Machine-learning estimates for known or invented materials (not calculations)

With ML-r²SCAN+rVV10, we obtain for Mo12Pd3Au2Se15 (P4/nmm) a maximum local moment m_max of 0.277 μ_B.